Machine-learning estimates for possibly hypothetical materials (not calculations).

Compound; Space group; Theory; Shear modulus of elasticity [GPa]
N3Zr4; C2/m, #12; ML-r2SCAN; 117
F2O4Zn3; P21/c, #14; ML-r2SCAN+U; 47.4
As2LaP3Pt3Y; P-3m1, #164; ML-r2SCAN; 43.3
SnTiO3; R-3m; ML-r2SCAN+U; 24.2
NaAl2Ge2; I4/mmm; ML-r2SCAN; 14.8
C2Sc2SiTi; P63/mmc, #194; ML-r2SCAN; 102
Au2CsRbTe4Zr; P2, #3; ML-r2SCAN+rVV10; 10.0
GeO6Se2; P21/c, #14; ML-r2SCAN; 30.7
C6Nb6OsSc; P-3, #147; ML-r2SCAN; 159
TiCo22Ag7C8; P-6; ML-PBEsol; 83
Li2HgBi; I4/mmm; ML-r2SCAN+rVV10; 15.2
AgCo4NiS2Te6; P-6m2, #187; ML-r2SCAN+rVV10; 27.1
C8H7CoNO5; P-1, #2; ML-r2SCAN+rVV10; 13.4
IrMo2Ti; Ama2, #40; ML-r2SCAN; 120
Sn3GeSe4; P2/c; ML-r2SCAN+rVV10; 27.3
AcAl5Cu2; Immm, #71; ML-r2SCAN; 65
AuCl2La3Mn2S7; P21, #4; ML-r2SCAN+rVV10; 25.4
Ba2Cd2O8S2Zr3; I4/mmm, #139; ML-r2SCAN; 53
Rb3TeO4(OH)2·3H2O; C2/c, #15; ML-r2SCAN; 10.8
MgNi2Ga; Fm-3m; ML-r2SCAN+rVV10; 48.8
VCo4Ga; C2/m; ML-r2SCAN; 90
BaNi3AuIn; P-6m2; ML-r2SCAN; 36.3
Ag12Cs3Rb9Sb8; R-3m, #166; ML-r2SCAN+rVV10; 9.6
CdSnTiZn; F-43m, #216; ML-r2SCAN; 24.6
Ag3Ca4Mg6Zn4; C2/m, #12; ML-PBEsol; 17.3
InPtRh4; C2/m, #12; ML-r2SCAN; 95
LaNiAsO6; P6322; ML-r2SCAN; 71
F4In3O4Y; P4mm, #99; ML-r2SCAN+U+rVV10; 51
Zr2NbCo2; Fmm2; ML-r2SCAN; 35.9
MgBe2Al3Ga3CuB14; Cmcm; ML-r2SCAN; 115
Al5CoIrLa; Imm2, #44; ML-r2SCAN; 55
La3NbRu2; P4/mmm, #123; ML-r2SCAN; 22.1